Surrogate-model predictions for possibly hypothetical materials (not calculations)

1. Pb(111) on NaF(110) (rock salt structure): ML-r2SCAN+rVV10 (remark: this method failed a lab check) work of separation (WoS) 0.34 J m-2
2. Pt3Sn (111)–ZrN (001) interface: ML-r2SCAN+rVV10 (remark: this method failed a lab check) work of separation (WoS) 3.03 J m-2
3. Ni (111)–RuO2 (100) interface: ML-r2SCAN+rVV10 (remark: this method failed a lab check) work of separation (WoS) 2.56 J m-2
4. Sc (0001)–V2O5 (001) interface: ML-r2SCAN+rVV10 (remark: this method failed a lab check) work of separation (WoS) 5.04 J m-2